Neural-network predictions for possibly hypothetical materials (not calculations).

compound; space group; system; functional; remark; result
a-Sb₃Se₁₆Si₄Te₇₇; -; -; ML-r²SCAN+D3; a learned potential made the glass; formation energy 0.1 eV/atom
HfTi₇Mn₁₆O₃₂; No. 23; -; ML-r²SCANh; -; estimated band gap 2.1 eV
GdTh₃Ni₁₂; No. 123; -; ML-r²SCAN; -; bulk modulus 139 GPa
orthorhombic InOF(100)/trigonal Te(101̄0) stack; -; -; ML-r²SCAN+rVV10; this method failed a lab check; work of separation 0.4 J/m²
ErMo₂B₆ (011̄2) surface; No. 166; -; ML-r²SCAN; -; surface energy 2.6 J/m²
monolayer HfSe₂ on a Pd(110) electrode; -; -; ML-r²SCAN+rVV10; -; unrelaxed work of separation 1.4 J/m²
LiAcOTe; No. 129; -; ML-r²SCAN; -; mean electron effective mass 0.5 electron masses
MnN₂S₂; No. 2; -; ML-r²SCAN+rVV10; without LO-TO splitting; highest zone-center phonon frequency 2427 cm⁻¹
Pb₃Bi gate on a-HfO₂; -; -; ML-r²SCAN; a learned potential made the glass; unrelaxed work of separation 0.2 J/m²
Ba₄Ti₃O₁₀; No. 119; -; ML-HSE; -; electronic permittivity 4.7
TiN(001) on InTaO4(010) (wolframite structure); -; -; ML-r²SCAN+rVV10 with HSE06 band edges; -; electron barrier 1.1 eV
V₂O₃(SeO₄)₂; No. 15; Cr incorporated on the vanadium sublattice (Cr_V); ML-r²SCAN with HSE06 band edges; further charges may be stable; transition level above valence band (+1/0) 1.7 eV
LiEr₃Au₂; No. 65; -; ML-r²SCAN; 4f levels left out; estimated band gap 0.0 eV
In₂SnO₅; No. 63; Cl incorporated on the O sublattice (Cl_O); ML-HSE; further charges may be stable; transition level above valence band (0/-1) 3.2 eV
amorphous Sb29Ge23Te48; -; -; ML-r²SCAN with HSE06's shift; "a learned potential made the glass; this method failed a lab check"; estimated Tauc gap 0.4 eV
Na₄Ag₂SbP; No. 38; -; ML-G0W0 with spin-orbit coupling; -; estimated band gap 1.3 eV